Values estimated by a neural network for materials that may not exist (not simulated directly):

Task: estimate the ML-r²SCAN result for C4 Ge5 O1 (Immm).
Answer: lowest plasma frequency 1.02 eV

Q: What does ML-r2SCAN+rVV10 give for In1 Sc2 Se1 (Cmcm)?
A: The lowest plasma frequency is 2.34 eV.

Task: estimate the ML-r²SCAN result for Sr4Y3NbSn2SbO13 (P4/nmm).
Answer: lowest plasma frequency 0.04 eV

Q: What does ML-r²SCAN give for Ba1 Ga1 Zr3 (Pmma)?
A: The lowest plasma frequency is 1.50 eV.

Q: What does ML-r²SCAN give for Cu1 Hf8 Pd3 (P4/mmm)?
A: The lowest plasma frequency is 2.82 eV.

Task: estimate the ML-r2SCAN+rVV10 result for Sc3BiTe2 (R3m).
Answer: lowest plasma frequency 1.90 eV

Task: estimate the ML-r²SCAN result for Sr2MgPt4Sb3 (P-4m2).
Answer: lowest plasma frequency 3.74 eV

Q: What does ML-r2SCAN+rVV10 give for Au1 Ba2 Bi3 Pd4 (P$\bar{4}$m2)?
A: The lowest plasma frequency is 2.43 eV.